Values estimated by a neural network (not simulated directly).

* cubic Mg10Sn6Ge9O40 [P4332]: ML-hybrid DFT (HSE06) predicted electronic band gap 4.61 eV
* tetragonal Sn3SeS5 [I-42m]: ML-DD-RSH-CAM with spin-orbit coupling predicted electronic band gap 1.86 eV
* monoclinic Ba3Gd2O5(O2) [C2/m]: ML-hybrid DFT (HSE06) predicted electronic band gap 4.14 eV
* triclinic Bi2V3O8 [P-1]: ML-GW (G₀W₀@r2SCAN) predicted electronic band gap 0.72 eV
* Sr2CoRhO6 [C2/m]: ML-hybrid DFT (HSE06) predicted electronic band gap 0.11 eV
* orthorhombic Ca2Cl5 [Ibam]: ML-hybrid DFT (HSE06) predicted electronic band gap 0.35 eV
* monoclinic Sn2GeAs4 [P2/m]: ML-hybrid DFT (HSE06) predicted electronic band gap 0.07 eV
* monoclinic Ba2Ra6Zn3CdTe12 [C2/m]: ML-G0W0 with spin-orbit coupling predicted electronic band gap 2.28 eV